ML estimates for known or invented materials.

- scandium sesquioxide (#206), N substitutional on O: ML-DD-RSH-CAM (remark: further charges may be stable) (0/−) thermodynamic transition level above the valence band edge 3.26 eV
- Rh$_2$Ge/InP (001) metal-semiconductor junction: ML-r2SCAN interfacial energy per unit area (γ$_{int}$) 0.42 J/m^2
- CuTaIn (#153), (2$\bar{1}$$\bar{1}$2) slab: ML-LDA specific surface energy 1.80 J/m^2
- Sr$_3$SnOSe$_4$ (#33): ML-r2SCAN hole effective mass m$_p$* 2.38 m_e